Machine-learning estimates for materials that may not exist:

| Crystal | Symmetry | System | Functional | Remark | Result |
|---|---|---|---|---|---|
| C2/m AlNbO4 (20-1) with a Fm-3m SnTe (110) overlayer | - | - | ML-r2SCAN+rVV10 with HSE06 band edges | - | VBO (SnTe − AlNbO4) 3.11 eV |
| Sn2ZnBaP2SeO14 | C2/c | - | ML-HSE06 hybrid DFT | - | high-frequency dielectric constant 2.98 |
| Si3B10C | Cm | - | ML-r2SCAN meta-GGA | without LO-TO splitting | maximum zone-center phonon frequency (no LO-TO splitting) 1188 1/cm |
| HgZn3Si4As8 | P-4 | (211) surface, from the bulk band edges | ML-r2SCAN+rVV10 | - | valence band maximum below the vacuum level 5.21 eV |
| GaMnSi | Pmma | silicon hopping between interstitial positions, path: the easiest | ML-r2SCAN on a learned potential's paths | - | Em 0.77 eV |
| Ir2HfRh2 | P-3m1 | - | ML-r2SCAN meta-GGA | - | shear modulus μ 113 GPa |
| Ta-La metallic glass (13 at.% La, balance Ta) | - | - | ML-r2SCAN meta-GGA | a learned potential made the glass; the modulus is about 15% above a fully relaxed glass's | Young's modulus of elasticity 90 GPa |
| Yb3Ta2NbO12 | P3m1 | - | ML-r2SCAN and HSE06 | - | high-frequency dielectric constant 4.33 |
| a-SiO2/(Be,Ga)Ox/a-HfO2 (Be:Ga = 50:50 in the interlayer) | - | - | ML-r2SCAN meta-GGA | a learned potential made the glass; this method failed a lab check; the HfO2 is largely crystalline | threshold voltage shift 0.127 V |
| a-Te-Ge-Sb (19 at.% Ge and 16 at.% Sb, balance Te) | - | - | ML-HSE06 hybrid DFT | a learned potential made the glass | predicted energy gap excluding band tails 1.20 eV |
| Ta2Nb4ReW2 | F-43m | - | ML-r2SCAN meta-GGA | - | intrinsic resistivity at 300 K 8.4 μΩ cm |
| PaCs2I2Cl4 | I4/mmm | absolute temperature 300 K | ML-r2SCAN+rVV10 | - | isotopically pure lattice thermal conductivity 0.51 W m⁻¹ K⁻¹ |